{"compound": "amorphous As45Ga6Si5Se40Te4", "method": "an ML model of a learned potential", "density (d) [g cm⁻³]": 4.3}
{"compound": "Sr3GeIrO7", "space_group": "I4mm", "method": "ML-r2SCAN", "estimated energy band gap [eV]": 0.0}
{"compound": "GaSb0.875As0.125/AlP0.875As0.125 interface, pseudomorphic on AlAs0.125P0.875(110)", "method": "ML-HSE06 with spin–orbit coupling", "remark": "this method failed a lab check", "CBM of the second layer relative to the first layer [eV]": 0.1}
{"compound": "ZnSiSb2", "space_group": "I-42d", "system": "(110) surface", "method": "ML-r2SCAN", "IP [eV]": 4.8}
{"compound": "trigonal beryllium fluoride (10-11)/cubic indium arsenide (110) interface, fit 3", "method": "ML-r2SCAN+rVV10", "remark": "this method failed a lab check", "interfacial work of separation [J/m^2]": 0.5}
{"compound": "PdAg7(331) slab", "space_group": "Fm-3m", "method": "ML-r2SCAN", "surface energy σ [J/m^2]": 1.1}
{"compound": "cubic rubidium oxide (111)/hexagonal molybdenum disulfide (0001) interface", "method": "ML-r2SCAN+rVV10", "remark": "this method failed a lab check", "interfacial work of separation [J/m^2]": 0.4}
{"compound": "titanium diboride on a cadmium telluride (001) substrate", "method": "ML-r2SCAN", "interfacial energy γ [J/m^2]": 2.2}
{"compound": "MgAl4Se7(101) slab", "space_group": "C2", "method": "ML-r2SCAN", "IP [eV]": 6.1}
{"compound": "Y4Se3", "space_group": "I-43d", "method": "ML-r2SCAN+rVV10", "shear modulus G [GPa]": 38}
{"compound": "ML α-In2Se3 (octahedral indium down) supported on nickel ditelluride", "method": "ML-r2SCAN+rVV10", "unrelaxed work of separation W_sep [J/m^2]": 0.3}
{"compound": "ZrRhGa", "space_group": "Pnma", "system": "neutral Zr vacancy (V(Zr)), Zr-rich", "method": "ML-r2SCAN", "defect formation enthalpy ΔHf [eV]": 3.2}
{"compound": "a-SiO2/(Gd,Zr)Ox/a-HfO2 (Gd:Zr = 75:25 in the interlayer)", "method": "ML-r2SCAN", "remark": "a learned potential made the glass; this method failed a lab check; the HfO2 is largely crystalline", "Vth change [V]": -0.35}
{"compound": "Be3SiPS2Br3", "space_group": "I2_12_12_1", "method": "ML-r2SCAN+rVV10", "E_f [eV atom⁻¹]": -0.9}
{"compound": "Fe5AlSi2", "space_group": "P4/mmm", "system": "(001) surface", "method": "ML-r2SCAN", "vacuum work function [eV]": 4.2}
{"compound": "Fm-3m TiN(100) on P21/c As2Se3(010)", "method": "ML-r2SCAN+rVV10", "remark": "this method failed a lab check", "interfacial work of separation [J/m^2]": 0.7}